Estimates for ideal, clean interfaces

We ran estimated r²SCAN+rVV10 on Sr(111) on MoB2(01−12) (rhombohedral MoB2 structure) (remark: this method has passed no lab check, and failed one on pairs that react) and found that its interface separation energy is 2.42 J/m2.

When the PtGe2(101)/Rh(110) interface is calculated with estimated r²SCAN+rVV10, the work of separation per unit area is 3.64 J/m2.

We ran estimated r²SCAN+rVV10 on the β-W(100)/Rb2Se3(010) interface (remark: this method failed a lab check: work of separation) and found that its work of separation per unit area is 1.83 J/m2.

When the SmRh(100)/monoclinic HfO2(10-1) interface is calculated with estimated r²SCAN+rVV10 (remark: this method failed a lab check: work of separation), the work of separation per unit area is 2.12 J/m2.

When the BiAlO3(11-20)/cubic LaAlO3(110) interface is calculated with estimated r²SCAN+rVV10, the work of separation per unit area is 3.69 J/m2.

When the Li(110)/HfB2(10-11) interface is calculated with estimated r²SCAN+rVV10, the work of separation per unit area is 2.25 J/m2.

We ran estimated r²SCAN+rVV10 on the Pt3Si(110)/W5Si3(101) interface and found that its work of separation per unit area is 3.82 J/m2.

When P4/nmm Ta2Se(001) on Fd-3m Lu2Ti2O7(100) is calculated with estimated r²SCAN+rVV10 (remark: this method failed a lab check: work of separation), the work of separation per unit area is 0.85 J/m2.

We ran estimated r²SCAN+rVV10 on the WN(10-10)/CaS(100) interface (remark: this method failed a lab check: work of separation) and found that its work of separation per unit area is 0.49 J/m2.

When Fm-3m LaH2(111) on Pnma BaH2(001) is calculated with estimated r²SCAN+rVV10 (remark: this method failed a lab check: work of separation), the work of separation per unit area is 0.95 J/m2.

We ran estimated r²SCAN+rVV10 on Ag(001) on RuSi(110) (caesium chloride structure) (remark: this method has passed no lab check, and failed one on pairs that react) and found that its interface separation energy is 2.33 J/m2.

When Fd-3m ZnGa2O4(100) on Fm-3m Ba2MgWO6(100) is calculated with estimated r²SCAN+rVV10, the work of separation per unit area is 1.84 J/m2.